Task: estimate the ML-r²SCAN result for the I impurity in Ir at T = 400 K.
Answer: Gibbs energy of GB segregation -1.8 eV

Task: estimate the ML-r2SCAN+U+rVV10 result for Rb4MgSbCl12 [Cmmm, No. 65].
Answer: electron band mass 5 mₑ

Q: What does ML-r2SCAN+rVV10 with HSE06 band edges give for monolayer phosphorene on NiTe2 (remark: this method failed a lab check)?
A: The ΦBn is 0.7 eV.

Task: estimate the ML-r²SCAN result for the (103) surface of K2NiCrF7 [Imma].
Answer: surface energy per unit area 0.6 J/m2

Task: estimate the ML-r²SCAN result for Ba3Ga(BO3)3 [R-3, No. 148] (300 K).
Answer: lattice contribution to thermal conductivity in the isotopically pure limit 3.0 W/(m K)

Q: What does ML-r²SCAN give for the PrZr2Co9(0001) surface [R-3m, No. 166]?
A: The surface energy per unit area is 1.8 J/m2.

Task: estimate the ML-r²SCAN result for a crystalline ScZrN2/a-HfO2 stack (remark: a learned potential made the glass).
Answer: ideal work of separation with unrelaxed surfaces 2.1 J/m2

Q: What does ML-r2SCAN+rVV10 give for silicon magnesium oxynitride glass (Si0.65Mg0.35O1.529N0.08) (remark: a learned potential made the glass)?
A: The density is 2.6 g/cm3.

Q: What does ML-r2SCAN+rVV10 with HSE06 band edges give for monolayer ZrSe2 on Tl(0001) (remark: this method failed a lab check)?
A: The ΦBn is 0.2 eV.

Q: What does ML-r²SCAN give for SrNb3O6 [P63/mcm, No. 193]?
A: The incompressibility is 135 GPa.

Task: estimate the ML-r²SCAN result for Sc4BiAsSe2 [P-3, No. 147].
Answer: electron-phonon resistivity at 300 K 46 μΩ-cm

Task: estimate the ML-r²SCAN result for GdMgFe2NiIr6 [R-3m].
Answer: shear modulus G 95 GPa